Machine-learning estimates, not calculations

[ML-estimated r2SCAN+rVV10] Na2Te(110) [Fm-3m]/KSmS2(10-14) [R-3m] stack: separation work = 0.36 J/m²
[ML-estimated r2SCAN+rVV10] Ta3B2(111) [P4/mbm]/CoSn2(110) [I4/mcm] stack: separation work = 3.49 J/m²
[ML-estimated r2SCAN+rVV10] P-3m1 Mg3Sb2(0001) on P4/nmm CaHBr(001): separation work = 0.26 J/m²
[ML-estimated r2SCAN+rVV10] R-3c Ni3C(01-12) on P-3m1 CaI2(0001) (remark: this method failed a lab check: work of separation): separation work = 0.54 J/m²
[ML-estimated r2SCAN+rVV10] Pnma CoB(001) on Fm-3m HfB12(100): separation work = 4.64 J/m²
[ML-estimated r2SCAN+rVV10] C(0001) [P63/mmc]/Cd(10-11) [P63/mmc] stack: separation work = 0.3 J/m²
[ML-estimated r2SCAN+rVV10] I4/mcm Mo2B(101) on Fm-3m Cu(100): separation work = 3.57 J/m²
[ML-estimated r2SCAN+rVV10] Ta2C(0001) [P-3m1]/ZrB12(111) [Fm-3m] stack: separation work = 8.02 J/m²
[ML-estimated r2SCAN+rVV10] Ga(111) [Cmce]/SrAg5(10-10) [P6/mmm] stack: separation work = 1.75 J/m²
[ML-estimated r2SCAN+rVV10] IrO2(100) [P42/mnm]/Pt(110) [Fm-3m] stack: separation work = 2.54 J/m²
[ML-estimated r2SCAN+rVV10] Fd-3m ZrW2(110) on F-43m YNiSb(110) (remark: this method failed a lab check: work of separation): separation work = 3.24 J/m²
[ML-estimated r2SCAN+rVV10] TaSi2(10-10) [P6422]/Pr2O2S(01-11) [P-3m1] stack (remark: this method failed a lab check: work of separation): separation work = 1.54 J/m²
[ML-estimated r2SCAN+rVV10] P63/mmc Ru(0001) on Fm-3m Li3Sb(100) (remark: this method failed a lab check: work of separation): separation work = 2.15 J/m²
[ML-estimated r2SCAN+rVV10] MnAs(10-10) [P63/mmc]/CrO2(110) [P42/mnm] stack: separation work = 1.21 J/m²
[ML-estimated r2SCAN+rVV10] Fm-3m Pt(111) on P-31m InSiTe3(0001) (remark: this method failed a lab check: work of separation): separation work = 1.33 J/m²
[ML-estimated r2SCAN+rVV10] Ba2Nb5O9(001) [P4/mmm]/Al(111) [Fm-3m] stack: separation work = 1.13 J/m²